Estimates from a network trained on simulations for materials that may not exist (not first-principles results):

ML-r2SCAN+U run on V₃SnO₈ (Cm, #8) finished: bandgap calculated with spin–orbit coupling (SOC) = 0.35 eV